Ti2Pd3AlP3(01-11) slab in P3m1, no. 156 | ML-RPBE | H adsorption energy (RPBE) -0.2 eV